None of the values below was calculated or measured; each is a machine-learned estimate of what the named method would yield. Some random noise has been added.

Property: work of separation; system: Ni(001)/N-terminated ε-TaN-structured TaN(11-21) with B at a dose of 1.3e15 cm^-2 between film and substrate (remark: not checked against measurements); ML-predicted DFT-r2SCAN value: 2.8 J m⁻².
ML-predicted DFT-HSE06 | the defect in Ge made by adding an interstitial Ni atom to a dopant-vacancy complex of composition GaV | neutral-interstitial binding energy | 3.41 eV
If you need the binding energy (positive if they attract) (between neutral defects) for the complex formed by a ruthenium atom occupying a silicon lattice site and scandium in an interstitial position in zinc-blende Si0.5Ge0.5 (an ordered alloy), ML-predicted DFT-HSE06 gives about 2.1 eV.
Note that the ML-predicted DFT-HSE06 E$_{bind}$ for neutral pair from neutral constituents (energy cost of separating the pair) for interstitial Al next to interstitial Co in MgO (Fm-3m) is about 3.4 eV.
Turning to a film of Cu(111) on YB6(111) with 2.3 atoms of Al per square nanometre at the interface (remark: this method has passed no lab check, and failed one on pairs that react), the ML-predicted r²SCAN+rVV10 impurity-modified work of separation amounts to 2.0 J m⁻².
The interfacial segregation energy (energy at the preferred interface site, taking the semiconductor interior as zero) that ML-predicted DFT-r2SCAN assigns to an extra N atom between lattice sites at the buried interface of NiAl-covered Si(110) (remark: an idealized interface) is about -2.48 eV.
In the ML-predicted DFT-HSE06 description of the P-B pair (P_In–B_Ga) in CuAu-type In0.5Ga0.5As (ordered mixed crystal), the binding energy Eb for neutral pair from neutral constituents (positive means attraction) is 0.0 eV.
In this work, the segregation energy for an interface between Sr5Ge3 (relaxed from COD 8101451) and Si(110) containing one Te atom in place of a host Si atom (remark: an idealized interface) at the ML-predicted DFT-r2SCAN level is -2.7 eV.
The ML-predicted r²SCAN+rVV10 data give the relaxed adhesion energy (work per area to split the interface, minimized over which surface keeps the impurity) for an interface holding B at a coverage of 1 ML between In(101) and Si2N2O(010) (remark: this method failed its lab check) as 1.03 J m⁻².
Result for Pb(111) bonded to La2SiO5(100) with C at a coverage of 0.70 ML in between (remark: this method failed a lab check: a work of adhesion's change between two substrates), ML-predicted r²SCAN+rVV10 level, work of separation after relaxation: about 0.4 J m⁻².
The table lists the ML-predicted DFT-HSE06 binding energy of the complex (> 0 is attractive) for neutral defects for F on Ge's site next to interstitial Co in diamond-cubic Ge (Fd-3m) as 2.10 eV.
The ML-predicted DFT-HSE06 data give the E_bind (neutral pair from neutral constituents, positive if bound) for a pair made of a vacancy on the oxygen sublattice and a molybdenum-for-scandium substitution in C-type Sc2O3 as 0.2 eV.
Here the segregation energy (final minus initial energy as the dopant leaves the semiconductor interior for the best interface site) for one vanadium atom in an interstitial position at the SiGe(001) face beneath a layer of WIr (remark: an idealized interface) is given by ML-predicted DFT-r2SCAN as -2.1 eV.
We consider the Ni-Au pair (Ni_i–Au_B) in cubic boron arsenide, for which the ML-predicted DFT-HSE06 E_bind (energy released on pairing) for neutral defects is 2.08 eV.
Density functional theory with ML-predicted r²SCAN+rVV10 puts the work of separation after relaxation for the Cu(001)/TiSi-terminated Ti5Si3(0001) stack with H at 0.80 monolayer coverage between the layers (remark: this method has passed no lab check, and failed one on pairs that react) at 2.2 J m⁻².
The ML-predicted DFT-r2SCAN result for the relaxed separation energy per unit area of Sn(100) deposited over N at an areal density of 3.6 nm^-2 on LiTaO3(10-10) (remark: not checked against measurements) is 0.4 J m⁻².
